Machine-learning estimates, not calculations

Calculations on A15 W (110)/1:2 ordered perovskite Ba3MgNb2O9 (11-20) with surrogate r2SCAN+rVV10 (remark: this method failed a lab check: work of separation) yield a W_sep of 1.91 J/m2.